Estimates for ideal, clean interfaces

Compound, Method, Remark, W_sep [J/m2]
HfMo2(100)/SiS2(010), ML-estimated r2SCAN+rVV10, this method failed a lab check: work of separation, 2.86
P63mc AlN(0001)A on Fm-3m Cs2GeF6(111), ML-estimated r2SCAN+rVV10, -, 1.03
ThRh3(111)/Ti2O(0001), ML-estimated r2SCAN+rVV10, -, 5.26
TaTe4(100)/ThNiSn(110), ML-estimated r2SCAN+rVV10, this method failed a lab check: work of separation, 1.25
TaGe2(10-10)/AlF3(10-14), ML-estimated r2SCAN+rVV10, this method failed a lab check: work of separation, 1.1
V3B4(112)/KCl(100), ML-estimated r2SCAN+rVV10, this method failed a lab check: work of separation, 0.52
Hf(0001)/CrB(021), ML-estimated r2SCAN+rVV10, -, 6.7
I41md NbAs(001) on P63/mmc Ta4AlC3(0001), ML-estimated r2SCAN+rVV10, -, 4.53
hexagonal Co(10-11)/CuAu(101), ML-estimated r2SCAN+rVV10, -, 3.31
BaO(100)/AgLaOS(001), ML-estimated r2SCAN+rVV10, -, 1.47
Pt(100)/TiRu(110), ML-estimated r2SCAN+rVV10, -, 5.52
NdOCl(001)/KNbO3(010), ML-estimated r2SCAN+rVV10, -, 0.94
P6/mmm YB2(10-11) on Pmn21 WTe2(001), ML-estimated r2SCAN+rVV10, -, 1.03
ScRh3(111)/ScAl3(111), ML-estimated r2SCAN+rVV10, -, 4.62
Sr(001) on HfSiO4(101) (zircon structure), ML-estimated r2SCAN+rVV10, this method failed a lab check: a work of adhesion's change between two substrates, 1.43
P21/c Pt5Se4(001) on P63/m Nb3Te4(10-10), ML-estimated r2SCAN+rVV10, -, 1.26
ilmenite-type CaSnO3(01-12)/CuGaS2(101), ML-estimated r2SCAN+rVV10, -, 1.06
LaCuO3(10-14)/Ca3AsN(100), ML-estimated r2SCAN+rVV10, this method failed a lab check: work of separation, 1.62
MnIr(110)/K3AuO(110), ML-estimated r2SCAN+rVV10, this method failed a lab check: work of separation, 0.63
Cmcm Sr3Sn2O7(100) on P42/ncm AuBr(001), ML-estimated r2SCAN+rVV10, -, 0.34
RuAl(110)/Er(0001), ML-estimated r2SCAN+rVV10, -, 3.82
Ga(010) on TiSi(210) (FeB structure), ML-estimated r2SCAN+rVV10, "this method has passed no lab check, and failed one on pairs that react", 2.01
Fm-3m PtSn2(110) on Pnma YScO3(001), ML-estimated r2SCAN+rVV10, this method failed a lab check: work of separation, 0.92
RuGa2(001)/GaAs(111)B, ML-estimated r2SCAN+rVV10, -, 1.67
VTc(100)/orthorhombic SrZrO3(010), ML-estimated r2SCAN+rVV10, this method failed a lab check: work of separation, 3.15
P63/mmc Mg(0001) on P-3m1 Ni2In3(10-10), ML-estimated r2SCAN+rVV10, -, 2.02
Pd3Sn(111)/TmTl(100), ML-estimated r2SCAN+rVV10, -, 3.22
Pt(100)/ZrTe(11-20), ML-estimated r2SCAN+rVV10, -, 3.55
I4/mmm WSi2(110) on P63/mmc Nb2GaC(0001), ML-estimated r2SCAN+rVV10, -, 5.03
CuAu(101) on MoB2(10−14), ML-estimated r2SCAN+rVV10, "this method has passed no lab check, and failed one on pairs that react", 2.78
YMg(110)/YGe(001), ML-estimated r2SCAN+rVV10, -, 1.97
Re(0001) on NaTaO3(001) (orthorhombic perovskite structure), ML-estimated r2SCAN+rVV10, this method failed a lab check: a work of adhesion's change between two substrates, 1.19